Surrogate-model predictions

Compound, Symmetry, System, Theory, Remark, (0/-1) CTL above the VBM [eV]
α-quartz SiO₂, P3₂21, O self-interstitial adjacent to substitutional B on the Si site, surrogate hybrid DFT (HSE06), shallow levels aren't counted, 3.25